Formula & Space group & System & Functional & Remark & Result \\
\hline
F6 In1 P1 & R-3, rhombohedral & - & ML-r2SCAN+rVV10 & - & G-modulus 6.8 GPa \\
Au2 Bi1 In1 & Pmmn, orthorhombic & - & ML-r2SCAN meta-GGA & - & formation energy per atom -0.12 eV per atom \\
In1 Mn1 Ta2 Te5 Tm2 & P4/nmm, tetragonal & - & ML-r2SCAN meta-GGA & - & Drude plasma energy ħΩ_p 2.66 eV \\
SrNb4O6(001)/NaH(100) Schottky contact & - & - & ML-r2SCAN+rVV10 with HSE06 band edges & this method failed a lab check & Schottky barrier Φ_n 2.01 eV \\
HfSn on InGaAs2(001) & - & - & ML-r2SCAN with HSE06 band edges & this method failed a lab check & Schottky barrier Φ_n -0.17 eV \\
N-ended Ta2N(11−21) (ε-Fe2N structure)/Ni(111) interface & - & - & ML-r2SCAN+rVV10 & this method failed a lab check & ideal work of separation 3.15 J/m2 \\
Li2ZnSiO4 & Pc & - & ML-r2SCAN meta-GGA & - & G-modulus 51 GPa \\
TiNi4Zn5 & P4/mmm & - & ML-r2SCAN meta-GGA & - & formation energy per atom -0.25 eV per atom \\
Bi1 C2 Li1 O6 & I-42d, tetragonal & - & ML-HSE06 hybrid DFT & - & predicted band gap E_g 5.21 eV \\
Ir1 P1 Pr1 & I41md, tetragonal & - & ML-r2SCAN meta-GGA & - & formation energy per atom -1.30 eV per atom \\
TiPt8/c-BN(001) interface & - & - & ML-r2SCAN meta-GGA & - & interfacial energy γ 3.74 J/m2 \\
Zn0.5Cd0.375Mg0.125S/GaP heterojunction, (001) orientation, at the in-plane lattice constant of Si & - & - & ML-HSE06 with spin–orbit coupling & this method failed a lab check & barrier height for holes going from Zn0.5Cd0.375Mg0.125S to GaP -1.08 eV \\
amorphous (SrO)0.466(Ta2O5)0.227(MgO)0.307 & - & - & an ML model of a learned potential & - & mass density ρ_m 5.60 g/cc \\
Ta-ended TaN(0001) (tungsten carbide structure)/Pd(111) interface & - & - & ML-r2SCAN+rVV10 & this method failed a lab check & ideal work of separation 5.81 J/m2 \\
KAsF6 (potassium hexafluoroarsenate(V)) & R-3m, rhombohedral & Sr incorporated on the K sublattice, at the allowed chemical potentials that minimize its formation energy & ML-r2SCAN with HSE06 band edges & further charges may be stable & formation energy for E_F in the middle of the band gap -0.38 eV \\
amorphous (SiO2)0.802(Ta2O5)0.13(HfO2)0.068 & - & - & ML-r2SCAN meta-GGA & a learned potential made the glass & predicted bandgap energy with band tails included 4.14 eV \\
CoSi on 4H-SiC(0001) & - & - & ML-r2SCAN with HSE06 band edges & this method failed a lab check & Schottky barrier Φ_n 1.36 eV \\
amorphous Ca27Al12B24H37 (at.%, mass density 1.893 g cm⁻³) & - & - & ML-r2SCAN+rVV10 & a learned potential made the glass & energy of formation -0.41 eV per atom \\
Cs1 N1 Sc2 & Cmcm, orthorhombic & - & ML-r2SCAN meta-GGA & - & Drude plasma energy ħΩ_p 2.06 eV \\
Cd3 O6 Sb2 & P-1, triclinic & - & ML-r2SCAN meta-GGA & - & static k value 13.0 \\
ZnCl2(010)/hexagonal MoTe2(0001) & - & - & ML-r2SCAN+rVV10 with HSE06 band edges & - & barrier height for holes going from ZnCl2 to MoTe2 -3.61 eV \\
Ag1 Pd9 V2 & P4/mmm, tetragonal & neutral vacant Pd site, at the Pd-rich extreme & ML-r2SCAN meta-GGA & - & E_f 1.31 eV \\
amorphous (TeO2)0.925(Ga2O3)0.075 & - & - & ML-r2SCAN+rVV10 & a learned potential made the glass & E-modulus 46.9 GPa \\
Hg1 K1 Nd1 S3 & Cmcm, orthorhombic & - & ML-r2SCAN+rVV10 & - & B_0 31.1 GPa \\